Surrogate-model predictions for possibly hypothetical materials:

Task: estimate the ML-HSE06+SOC result for GaSb/In0.5625Al0.125Ga0.3125As0.5Sb0.5 on InP(001).
Answer: predicted bandgap of In0.5625Al0.125Ga0.3125As0.5Sb0.5 0.502 eV

Task: estimate the ML-HSE06+SOC result for In0.6875Ga0.3125As0.1875P0.8125/In0.5Al0.5As0.4375Sb0.5625 on GaAs(110).
Answer: predicted bandgap of In0.5Al0.5As0.4375Sb0.5625 0.66 eV

Q: What does ML-HSE06+SOC give for the interface of CdSe with Hg0.1875Cd0.3125Mg0.5S0.3125Se0.6875 on a (001) GaSb substrate?
A: The predicted bandgap of Hg0.1875Cd0.3125Mg0.5S0.3125Se0.6875 is 1.96 eV.

Q: What does ML-HSE06+SOC give for the interface of In0.5Ga0.5As0.9375Sb0.0625 with InP on a (001) InP substrate?
A: The predicted bandgap of InP is 1.38 eV.

Task: estimate the ML-HSE06+SOC result for the interface of In0.625Ga0.375As0.875Sb0.125 with Al0.5Ga0.5As0.8125P0.1875 on a (001) In0.235Ga0.765As substrate.
Answer: predicted bandgap of Al0.5Ga0.5As0.8125P0.1875 1.70 eV

Task: estimate the ML-HSE06+SOC result for Mg0.1875Zn0.8125O/Mg0.1875Cd0.125Zn0.6875O on GaN(10−10).
Answer: predicted bandgap of Mg0.1875Cd0.125Zn0.6875O 2.55 eV

Q: What does ML-HSE06+SOC give for the interface of In0.625Ga0.375As0.0625P0.9375 with AlAsP (P fraction 0.125) on a (001) GaAs substrate?
A: The predicted bandgap of AlAs0.875P0.125 is 1.98 eV.

Task: estimate the ML-HSE06+SOC result for the interface of Si0.75Ge0.21875Sn0.03125 with SiGe (Ge fraction 0.65625) on a (001) Zn0.6875Mg0.3125Se substrate.
Answer: predicted bandgap of Si0.34375Ge0.65625 0.73 eV

Task: estimate the ML-HSE06+SOC result for the interface of MgSTe (Te fraction 0.625) with MgSTe (Te fraction 0.6875) on a (001) CdSe0.6875Te0.3125 substrate.
Answer: predicted bandgap of MgS0.3125Te0.6875 2.79 eV

Q: What does ML-HSE06+SOC give for the interface of AlGaAs (Al fraction 0.0625) with AlGaAs (Al fraction 0.5) on a (001) GaAs substrate?
A: The predicted bandgap of Al0.5Ga0.5As is 1.95 eV.

Q: What does ML-HSE06+SOC give for Al0.5Ga0.5P0.6875Sb0.3125/AlP on Al0.5Ga0.5P(001)?
A: The predicted bandgap of AlP is 2.25 eV.

Q: What does ML-HSE06+SOC give for the interface of ZnO with AlGaN (Al fraction 0.125) on a (0001) GaN substrate?
A: The predicted bandgap of Al0.125Ga0.875N is 3.25 eV.

Q: What does ML-HSE06+SOC give for the interface of Si0.09375Ge0.84375Sn0.0625 with CdSSe (Se fraction 0.4375) on a (001) MgS0.3125Se0.6875 substrate?
A: The predicted bandgap of CdS0.5625Se0.4375 is 1.68 eV.

Q: What does ML-HSE06+SOC give for Al0.25Ga0.75As0.9375Sb0.0625/In0.5625Al0.25Ga0.1875P on GaAs(001)?
A: The predicted bandgap of In0.5625Al0.25Ga0.1875P is 2.17 eV.

Task: estimate the ML-HSE06+SOC result for the interface of In0.5Ga0.5As0.9375Sb0.0625 with AlGaSb (Al fraction 0.375) on a (001) InAs substrate.
Answer: predicted bandgap of Al0.375Ga0.625Sb 1.05 eV

Q: What does ML-HSE06+SOC give for the interface of In0.9375Ga0.0625As0.9375P0.0625 with InAlP (In fraction 0.8125) on a (001) GaAs substrate?
A: The predicted bandgap of In0.8125Al0.1875P is 1.85 eV.

Task: estimate the ML-HSE06+SOC result for the interface of GaPSb (Sb fraction 0.25) with AlP on a (110) GaAs substrate.
Answer: predicted bandgap of AlP 2.03 eV

Q: What does ML-HSE06+SOC give for MgS0.9375Se0.0625/In0.9375Ga0.0625As0.25P0.75 on GaAs(001)?
A: The predicted bandgap of In0.9375Ga0.0625As0.25P0.75 is 1.17 eV.

Q: What does ML-HSE06+SOC give for GaAs0.0625P0.9375/In0.25Al0.75As0.875P0.125 on GaSb(110)?
A: The predicted bandgap of In0.25Al0.75As0.875P0.125 is 1.02 eV.

Q: What does ML-HSE06+SOC give for In0.8125Al0.1875P/ZnS0.25Se0.0625Te0.6875 on Cd0.375Mg0.625S(001)?
A: The predicted bandgap of ZnS0.25Se0.0625Te0.6875 is 1.80 eV.

Task: estimate the ML-HSE06+SOC result for the interface of InAs with In0.25Ga0.75P0.5Sb0.5 on a (001) Si substrate.
Answer: predicted bandgap of In0.25Ga0.75P0.5Sb0.5 0.67 eV

Q: What does ML-HSE06+SOC give for the interface of AlSb with Cd0.875Mg0.125Se0.1875S0.8125 on a (001) CdTe substrate?
A: The predicted bandgap of Cd0.875Mg0.125Se0.1875S0.8125 is 0.95 eV.

Task: estimate the ML-HSE06+SOC result for the interface of In0.5Ga0.5As0.9375Sb0.0625 with InPSb (Sb fraction 0.375) on a (001) InP substrate.
Answer: predicted bandgap of InP0.625Sb0.375 0.527 eV

Task: estimate the ML-HSE06+SOC result for Si0.40625Ge0.59375/Si0.375Ge0.625 on Si(110).
Answer: predicted bandgap of Si0.375Ge0.625 0.593 eV